Zn4Ta2O9(110) surface (space group Pbcn) (from the bulk band edges) was studied in ML-hybrid DFT (HSE06), where its ionization potential (IP) equals 8.0 eV.
Within ML-DFT (r2SCAN), Na4FeO4(01-1) surface (space group P-1) (from the bulk band edges) is found to have an ionization potential (IP) of 3.4 eV.
Within ML-DFT (r2SCAN), Dy2Ge2O7(001) surface (space group P2_1/c) (from the bulk band edges) (remark: 4f levels left out) is found to have an ionization potential (IP) of 7.4 eV.
TlLaTe2(331) surface (space group Fm-3m) (from the bulk band edges) was studied in ML-hybrid DFT (HSE06), where its ionization potential (IP) equals 4.4 eV.